Neural-network predictions for materials that may not exist (not simulated directly):

Calculations on CrSi$_3$ deposited on Al$_2$O$_3$ with ML-r2SCAN meta-GGA (remark: a learned potential made the glass) yield a unrelaxed work of separation of 1.3 J/m².
With ML-r2SCAN meta-GGA, we obtain for BiSc on amorphous HfO2 (remark: a learned potential made the glass) a unrelaxed work of separation of 2.0 J/m².
With ML-r2SCAN meta-GGA, we obtain for Ag$_3$Al deposited on ZrO$_2$ (remark: a learned potential made the glass) a unrelaxed work of separation of 1.2 J/m².
With ML-r2SCAN meta-GGA, we obtain for BiRu deposited on ZrO$_2$ (remark: a learned potential made the glass) a unrelaxed work of separation of 0.1 J/m².
With ML-r2SCAN meta-GGA, we obtain for V$_3$Tc deposited on SiO$_2$ (remark: a learned potential made the glass) a unrelaxed work of separation of 2.2 J/m².
Calculations on largely disordered Hf$_3$Ni deposited on Al$_2$O$_3$ with ML-r2SCAN meta-GGA (remark: a learned potential made the glass) yield a unrelaxed work of separation of 4.2 J/m².
With ML-r2SCAN meta-GGA, we obtain for crystalline IrNb deposited on HfO$_2$ (remark: a learned potential made the glass) a unrelaxed work of separation of 3.8 J/m².
Calculations on crystalline WZr deposited on Al$_2$O$_3$ with ML-r2SCAN meta-GGA (remark: a learned potential made the glass) yield a unrelaxed work of separation of 3.7 J/m².